# A fitted model's guesses for known or invented materials (not calculations)

Crystal & Method & Remark & Work of separation [J/m²] \\
\hline
CuAu(101)/X2 oxyorthosilicate-structured Y2SiO5(−111) stack & ML-r2SCAN+rVV10 & this method failed a lab check & 0.94 \\